Learned estimates of DFT results for possibly hypothetical materials.

Q: What does ML-DFT-r2SCAN give for a (11$\bar{2}$0) slab of hexagonal Ta$_2$Fe$_3$Rh (space group No. 194)?
A: The work function Φ is 4.2 eV.

Q: What does ML-r²SCAN+rVV10 give for the (100) surface of Cs8SnTe4P6Se18 (space group C2/m)?
A: The E$_{vac}$ − E$_{VBM}$ is 4.6 eV.

Q: What does ML-RPBE give for a (10$\bar{1}$1) slab of hexagonal Mg$_4$IrPdSi$_2$ (space group No. 187)?
A: The RPBE ΔE$_{ads}$(*O) is -1.1 eV.

Q: What does ML-DFT-r2SCAN give for amorphous Ta62Si19Al19 oxide (remark: a learned potential made the glass)?
A: The total dielectric constant (electronic + ionic) is 12.

Task: estimate the ML-DFT-r2SCAN result for a HfGe$_2$/GaP(110) Schottky junction.
Answer: interfacial energy 0.6 J/m^2

Q: What does ML-DFT-r2SCAN give for Sn3(IO3)2F4 (space group C2/c)?
A: The effective mass of a hole (m*$_h$) is 2.7 m0.

Task: estimate the ML-DFT-HSE06 result for $\mathrm{Al_{Zn}}$ in monoclinic Zn$_3$Se$_2$S (space group No. 9) (remark: further charges may be stable).
Answer: (+1/0) defect level above the top of the valence band 2.7 eV

Q: What does ML-DFT-r2SCAN give for Ir in Mo at 650 K?
A: The GB segregation free energy is -1.3 eV.

Task: estimate the ML-DFT-HSE06 result for La on Ba's site in BaTi4O9 (space group Pmmn) (remark: further charges may be stable).
Answer: (+1/0) defect level above the top of the valence band 3.9 eV

Q: What does ML-r²SCAN+rVV10 give for amorphous Al$_{0.7}$Y$_{0.17}$Hf$_{0.13}$O$_{1.565}$ (remark: a learned potential made the glass)?
A: The material density is 4.6 g/cm3.

Task: estimate the ML-r²SCAN+rVV10 result for bilayer NbRuTe$_4$ (remark: this method failed a lab check).
Answer: work of separation 0.37 J/m^2

Q: What does ML-r²SCAN+rVV10 give for the NiTe$_2$–single-layer PtSe$_2$ interface?
A: The unrelaxed work of adhesion is 0.3 J/m^2.

Q: What does ML-r²SCAN+rVV10 with HSE06 band edges give for W(110) on SnO$_2$(110)?
A: The electron barrier height is -0.4 eV.

Task: estimate the ML-r²SCAN+U+rVV10 result for rhombohedral K$_2$RbPuPb$_2$Br$_{14}$ (space group No. 148).
Answer: effective mass of a hole (m*$_h$) 5 m0

Q: What does ML-r²SCAN+rVV10 give for a (12$\bar{1}$) slab of monoclinic In$_{31}$RhTe$_{16}$S$_{32}$ (space group No. 8)?
A: The surface energy γ is 0.5 J/m^2.

Task: estimate the ML-BEEF-vdW, on RPBE's structures result for a (010) slab of orthorhombic Ti$_5$Ge$_2$As$_2$ (space group No. 64).
Answer: adsorption energy ΔE_H calculated with the BEEF-vdW functional -0.6 eV

Task: estimate the ML-DFT-r2SCAN result for the a-ZrO$_2$/crystalline Nb$_3$ZrC$_4$ interface, interfacial oxygen 4.5 nm⁻² (remark: a learned potential made the glass; this method failed a lab check).
Answer: EWF 3.7 eV

Q: What does ML-DFT-HSE06 give for a (001) slab of triclinic Si$_9$H$_{11}$Cd$_2$PbO$_{13}$ (space group No. 2) (from the bulk band edges)?
A: The E$_{vac}$ − E$_{VBM}$ is 6.3 eV.

Q: What does ML-DFT-r2SCAN give for cubic Nd$_3$GeN (space group No. 221)?
A: The shear modulus G is 53 GPa.

Q: What does ML-DFT-r2SCAN give for tetragonal NaCuVO$_4$ (space group No. 82)?
A: The CBM effective mass is 9 m0.

Q: What does ML-r²SCAN+U give for monoclinic sodium cobalt silicate?
A: The effective mass of a hole (m*$_h$) is 18 m0.

Q: What does ML-r²SCAN with HSE06 band edges give for a ScGa$_2$/3C-SiC(100) Schottky junction (remark: this method failed a lab check)?
A: The electron barrier height is 0.3 eV.

Q: What does ML-DFT-r2SCAN give for an isolated Ge solute atom in nickel?
A: The impurity solution energy relative to its pure element is -0.8 eV.

Q: What does ML-DFT-HSE06 give for monoclinic BaNbO$_2$(AsO$_4$) (space group No. 14)?
A: The predicted bandgap energy is 5.1 eV.